## EuSr<sub>3</sub>N<sub>2</sub>I<sub>2</sub> (P3m1)
ML-r²SCAN+rVV10 results
electron effective mass for density of states calculations: 0.84 m0

## Hf<sub>4</sub>Sc<sub>2</sub>Sb<sub>4</sub>Pb<sub>2</sub>Se<sub>21</sub> (Imm2)
ML-r²SCAN+rVV10 shifted to the HSE06 gap results
estimated absorption onset relative to the band gap: 0.271 eV